Surrogate-model predictions

| Crystal | Symmetry | System | Method | Remark | Result |
|---|---|---|---|---|---|
| aluminum nitride (AlN) | - | Li incorporated on the Al sublattice adjacent to a vacancy on the Al sublattice | ML-estimated HSE06 | - | binding energy for Li_Al^-2 + V_Al^0 ⇌ (Li_Al-V_Al)^-2 (positive means attraction) 0.23 eV |
| monoclinic hafnium oxide | - | K incorporated on the Hf sublattice adjacent to the Cu interstitial | surrogate HSE06 | - | binding energy for K_Hf^-1 + Cu_i^+2 ⇌ (K_Hf-Cu_i)^+1 (positive means attraction) 0.77 eV |
| 3C-SiC | F-43m | I on Si's site next to interstitial C | surrogate HSE06 | - | binding energy for E_F at midgap (positive means attraction) 2.35 eV |
| rutile tin dioxide | - | diffusion of the I_O-V_O complex, singly positive | ML-predicted r2SCAN | - | migration barrier 3.14 eV |
| gallium arsenide (GaAs) | - | Ni incorporated on the Ga sublattice adjacent to Sn incorporated on the Ga sublattice | ML-predicted HSE06 | - | binding energy for Ni_Ga^-1 + Sn_Ga^+1 ⇌ (Ni_Ga-Sn_Ga)^0 (positive means attraction) 0.24 eV |
| α-alumina | R-3c, rhombohedral | As incorporated on the O sublattice adjacent to the N interstitial | surrogate HSE06 | - | binding energy for neutral pair from neutral constituents (positive means attraction) 1.54 eV |
| Pt | Fm-3m | Na migration by the vacancy mechanism, fcc, on Pt's site, paired with a vacancy of Pt | estimated r2SCAN | - | migration barrier 1.58 eV |
| wurtzite BeO | P63mc | interstitial Li next to interstitial N | ML-predicted HSE06 | shallow levels aren't counted | donor level (+1/0) below E_c 6.78 eV |
| Si | Fd-3m | Pt migration by the vacancy mechanism, diamond-cubic, on Si's site, paired with a vacancy of Si, charge 0 | ML-predicted HSE06 | - | migration barrier 1.45 eV |
| gallium nitride (GaN) | - | F incorporated on the N sublattice adjacent to S incorporated on the N sublattice | ML-HSE06 | - | binding energy for neutral pair from neutral constituents (positive means attraction) 0.69 eV |
| monoclinic zirconia | - | diffusion of the As_O-V_O complex, singly negative | ML-HSE06 | - | migration barrier 3.03 eV |
| low quartz (silica) | - | Mg incorporated on the Si sublattice adjacent to P incorporated on the O sublattice | ML-predicted HSE06 | - | binding energy for Mg_Si^0 + P_O^+1 ⇌ (Mg_Si-P_O)^+1 (positive means attraction) 6.07 eV |
| magnesium oxide (MgO) | - | Ca incorporated on the Mg sublattice adjacent to Ga incorporated on the O sublattice | estimated HSE06 | - | binding energy for Ca_Mg^0 + Ga_O^0 ⇌ (Ca_Mg-Ga_O)^0 (positive means attraction) 0.21 eV |
| monoclinic ordered Hf0.5Zr0.5O2 | Pc, monoclinic | C incorporated on the Hf sublattice adjacent to Ta incorporated on the Hf sublattice, compositionally ordered alloy | ML-predicted HSE06 | shallow levels aren't counted | transition level (−3/−4) above E_v 5.05 eV |
| Cu2O | Pn-3m | Cl on O's site next to interstitial C | ML-HSE06 | - | binding energy for neutral pair from neutral constituents (positive means attraction) 0.82 eV |
| rutile titanium dioxide | P4_2/mnm, tetragonal | Nb incorporated on the Ti sublattice adjacent to the Cl interstitial | ML-predicted HSE06 | shallow levels aren't counted | acceptor level (0/−1) above E_v 3.15 eV |